Estimated by a model fitted to DFT

Q: What does estimated HSE06 give for Mn occupying one Ga site adjacent to Ga occupying one As site in zinc-blende GaAs (F-43m) (remark: shallow levels aren't counted)?
A: The transition level above valence band (+1/0) is 0.12 eV.

Task: estimate the ML-predicted HSE06 result for selenium hopping via vacancies in MgO (Fm-3m) (rock-salt, on O's site, paired with a vacancy of O, charge -2).
Answer: diffusion barrier 5.03 eV

Q: What does ML-predicted HSE06 give for C occupying one Ge site immediately neighbouring substitutional Sc on the Si site in SiGe, ordered as zinc blende (the real alloy is random)?
A: The binding energy (positive if they attract) (C_Ge(0) + Sc_Si(-1) → C_Ge–Sc_Si(-1)) is 0.78 eV.

Task: estimate the surrogate HSE06 result for a nearest-neighbor pair of a Ni interstitial and Ag at a Zn site in zincite (ZnO) (remark: shallow levels aren't counted).
Answer: transition level above valence band (+1/0) 1.41 eV

Task: estimate the ML-estimated HSE06 result for a complex of As replacing an In atom and Ga at an In site in zinc-blende InP.
Answer: binding energy of the 0 complex 0.05 eV

Task: estimate the ML-r2SCAN result for Co in interstitial configuration in the +2 charge state in germanium.
Answer: hopping barrier for long-range diffusion 0.36 eV

Q: What does ML-predicted HSE06 give for a nearest-neighbor pair of interstitial lithium and magnesium on the aluminum site in θ-Al2O3?
A: The binding energy associated with Mg_Al(-1) + Li_i(+1) → Mg_Al–Li_i(0) is 0.75 eV.

Task: estimate the ML-HSE06 result for In on Ge's site next to Y on Ge's site in α-quartz GeO2 (P3121) (remark: shallow levels aren't counted).
Answer: transition level above valence band (-1/-2) 3.07 eV

Task: estimate the surrogate r2SCAN result for Be-site Ti with an adjacent Be vacancy, q = -2 in wurtzite BeO.
Answer: migration barrier 2.42 eV

Task: estimate the ML-estimated HSE06 result for a nearest-neighbor pair of interstitial K and Sc in place of one Al atom in wurtzite AlN (remark: shallow levels aren't counted).
Answer: +1/-1 charge-state transition energy above the VBM 5.24 eV

Task: estimate the ML-predicted HSE06 result for As on the N site paired with a Zr atom occupying a Si site in Si2N2O (Cmc21).
Answer: binding energy (Fermi level at the valence band's top) 1.53 eV

Q: What does ML-estimated HSE06 give for P_i carrying total charge +1 in CdTe (F-43m) (zinc-blende)?
A: The migration energy is 0.67 eV.

Q: What does ML-estimated r2SCAN give for In migration by the interstitial mechanism in SiC (P63mc) (4H, charge +1)?
A: The migration barrier is 2.25 eV.

Task: estimate the ML-estimated r2SCAN result for interstitially diffusing Mn in charge state +1 in zinc-blende ZnTe.
Answer: activation energy for migration 0.49 eV

Task: estimate the estimated HSE06 result for C on the O site next to Sb in place of one Sn atom in rutile SnO2 (P42/mnm).
Answer: pair binding energy (C_O(+2) + Sb_Sn(+1) → C_O–Sb_Sn(+3)) -0.41 eV

Task: estimate the surrogate HSE06 result for one Ti atom in place of a host Zr atom and the Fe-on-Zr substitution on neighbouring sites in monoclinic ZrO2.
Answer: reaction energy gain for Fe_Zr(+1) + Ti_Zr(0) → Fe_Zr–Ti_Zr(+1) 0.1 eV

Q: What does estimated HSE06 give for Be on the Ga site paired with a Ga vacancy with charge -4 in zinc-blende GaP?
A: The migration enthalpy is 2.11 eV.

Task: estimate the ML-estimated HSE06 result for an extra Cu atom between lattice sites adjacent to the Li_Si substitutional defect in alpha-quartz SiO2.
Answer: binding energy of the pair in charge state -2 3.71 eV

Task: estimate the estimated HSE06 result for Ni atom at an interstitial site in charge state +1 in HfO2 (monoclinic).
Answer: energy barrier for diffusion (excluding formation) 2.6 eV

Task: estimate the surrogate r2SCAN result for interstitial Co with charge 0 in InGaZnO4 (P2/m) (ordered crystalline).
Answer: long-range migration barrier 0.46 eV

Q: What does estimated r2SCAN give for Sb atom at an interstitial site in charge state -1 in Si (diamond-cubic)?
A: The migration barrier is 0.8 eV.

Q: What does ML-estimated HSE06 give for one F atom in an interstitial position in the first coordination shell of La substituting for Ti in anatase TiO2?
A: The binding energy (positive if they attract) (La_Ti(0) + F_i(0) → La_Ti–F_i(0)) is 1.02 eV.

Q: What does surrogate HSE06 give for the Li-on-Zr substitution directly beside the W_Hf substitutional defect in Hf0.5Zr0.5O2 in hafnia's polar orthorhombic form, with Hf and Zr in alternate (001) planes (remark: shallow levels aren't counted)?
A: The E_C − ε(+1/-1) is 4.29 eV.

Q: What does ML-HSE06 give for the Mg_Ga-Mg_Ga pair in cubic GaSb?
A: The binding energy (positive if they attract) (Fermi level at the conduction band's bottom) is -0.24 eV.

Task: estimate the estimated HSE06 result for a complex of Cl at an As site and a Sb atom occupying a B site in cubic BAs (F-43m) (remark: shallow levels aren't counted).
Answer: transition level above valence band (+2/+1) 0.89 eV

Task: estimate the ML-estimated HSE06 result for an Y atom occupying a Ga site beside As replacing an O atom in beta-Ga2O3 (C2/m) (remark: shallow levels aren't counted).
Answer: transition level above valence band (+1/0) 2.5 eV

Q: What does ML-estimated HSE06 give for a single C atom replacing Ce in the first coordination shell of C occupying one Ce site in ceria (CeO2) (Fm-3m)?
A: The binding energy of the -2 complex is 1.86 eV.

Q: What does estimated HSE06 give for B on Si's site next to Sn on Si's site in HfSiO4 (I41/amd) (remark: shallow levels aren't counted)?
A: The transition level above valence band (0/-1) is 1.25 eV.

Task: estimate the ML-predicted r2SCAN result for the interstitial Hf atom carrying total charge +1 in zinc-blende ZnSe.
Answer: migration energy 1.33 eV

Task: estimate the ML-HSE06 result for a nearest-neighbor pair of Na at a Zn site and C at a S site in zinc-blende ZnS (remark: shallow levels aren't counted).
Answer: energy of the +2/+1 transition above the valence band top 0.06 eV

Task: estimate the estimated HSE06 result for C on the N sublattice paired with the Ni interstitial at nearest-neighbour distance in BN (F-43m).
Answer: energy released by the reaction C_N(-1) + Ni_i(+1) → C_N–Ni_i(0) 1.64 eV

Q: What does ML-estimated HSE06 give for a complex of silicon at a gallium site and interstitial cobalt in α-GaN (remark: shallow levels aren't counted)?
A: The +2/0 charge-state transition energy above the VBM is 3.19 eV.